Surrogate-model predictions for real and hypothetical materials:

ML-DFT (r2SCAN) run on Au, dilute S impurity finished: enthalpy of dissolution of the solute from its elemental form = 1.44 eV
ML-DFT (r2SCAN) run on ZrIn3S6 (P2_1/m) finished: ΔEf = -0.99 eV per atom